ML estimates for materials that may not exist

Calculations on AlScO<sub>3</sub>(14-50) in R-3 with ML-r²SCAN yield an ionization energy of 6.29 eV.